Estimated by a model fitted to DFT

ML-r²SCAN+rVV10 predicts that rutile IrO2 (110) on cubic Li2AgSb (110) (remark: this method failed a lab check: work of separation) has a work per unit area to separate the interface into two free surfaces of 2.5 J m-2.
ML-r²SCAN+rVV10 predicts that cementite-type Cr3C (001) on orthorhombic MgSiN2 (100) (remark: this method failed a lab check: work of separation) has a work per unit area to separate the interface into two free surfaces of 3.9 J m-2.
ML-r²SCAN+rVV10 gives rhombohedral Bi (01-12) on rock-salt TbN (100) (remark: this method failed a lab check: work of separation) a work per unit area to separate the interface into two free surfaces of 0.7 J m-2.
ML-r²SCAN+rVV10 predicts that P-3m1 Co2AlSi2(01-11) on P21/c LaTaO4(001) (remark: this method failed a lab check: work of separation) has a work per unit area to separate the interface into two free surfaces of 0.9 J m-2.
ML-r²SCAN+rVV10 gives P-4m2 AlInAs2(100) [zincblende (110)] on Cmcm AgCuS(010) a work per unit area to separate the interface into two free surfaces of 0.9 J m-2.
ML-r²SCAN+rVV10 gives Fm-3m BaF2(110) on I-42d AgInSe2(110) a work per unit area to separate the interface into two free surfaces of 0.6 J m-2.
ML-r²SCAN+rVV10 predicts that MgF2 (101) with a RuAl (110) overlayer (remark: this method failed a lab check: a work of adhesion's change between two substrates) has a reversible work per unit area to separate the interface into two free surfaces of 0.6 J m-2.
ML-r²SCAN+rVV10 predicts that hcp Os (10-11) on fcc Ni (100) has a work per unit area to separate the interface into two free surfaces of 5.2 J m-2.
ML-r²SCAN+rVV10 gives cubic LaNi2 (100) on trigonal Ti2O (0001) a work per unit area to separate the interface into two free surfaces of 3.7 J m-2.
ML-r²SCAN+rVV10 predicts that bcc Nb (110) on CsCl-type ThTe (111) has a work per unit area to separate the interface into two free surfaces of 2.7 J m-2.
ML-r²SCAN+rVV10 gives VSi-terminated V3Si (001) with a W (110) overlayer (remark: this method has passed no lab check, and failed one on pairs that react) a reversible work per unit area to separate the interface into two free surfaces of 5.4 J m-2.
ML-r²SCAN+rVV10 gives C2/c Cu6Sn5(001) on P4/mmm PdHg(101) a work per unit area to separate the interface into two free surfaces of 1.9 J m-2.
ML-r²SCAN+rVV10 predicts that tetragonal Nb5Ge3 (110) on hexagonal Mg (10-11) has a work per unit area to separate the interface into two free surfaces of 2.2 J m-2.
ML-r²SCAN+rVV10 gives Im-3m Ta(100) on Pnma HfSi(210) a work per unit area to separate the interface into two free surfaces of 3.4 J m-2.
ML-r²SCAN+rVV10 predicts that hexagonal Hf (0001) on tetragonal YPO4 (110) (remark: this method failed a lab check: work of separation) has a work per unit area to separate the interface into two free surfaces of 1.5 J m-2.
ML-r²SCAN+rVV10 predicts that monoclinic Hf2Te (001) on tetragonal Ta2B (101) has a work per unit area to separate the interface into two free surfaces of 2.7 J m-2.
ML-r²SCAN+rVV10 gives 413 MAX phase AlTi4N3 (0001) on tetragonal CoGa3 (111) a work per unit area to separate the interface into two free surfaces of 4 J m-2.
ML-r²SCAN+rVV10 predicts that cubic TiC (100) on fcc Pt (110) has a work per unit area to separate the interface into two free surfaces of 3.2 J m-2.
ML-r²SCAN+rVV10 gives WO2 (100) with a Fe (110) overlayer (remark: this method has passed no lab check, and failed one on pairs that react) a reversible work per unit area to separate the interface into two free surfaces of 2.6 J m-2.
ML-r²SCAN+rVV10 gives Pm-3m TiRu(110) on Pnma SrY2O4(001) (remark: this method failed a lab check: work of separation) a work per unit area to separate the interface into two free surfaces of 1.8 J m-2.
ML-r²SCAN+rVV10 predicts that bcc Mo (110) on monoclinic MgV2O6 (10-1) (remark: this method failed a lab check: work of separation) has a work per unit area to separate the interface into two free surfaces of 2.5 J m-2.
ML-r²SCAN+rVV10 gives Pb(001) on TaN-ended TaN(10−11) (tungsten carbide structure) (remark: this method has passed no lab check, and failed one on pairs that react) a reversible work per unit area to separate the interface into two free surfaces of 1.6 J m-2.
ML-r²SCAN+rVV10 predicts that orthorhombic Nb2B3 (010) on orthorhombic Pd3S (001) has a work per unit area to separate the interface into two free surfaces of 4 J m-2.
ML-r²SCAN+rVV10 gives cubic BaMoO3 (100) on tetragonal Ni2B (101) a work per unit area to separate the interface into two free surfaces of 2.3 J m-2.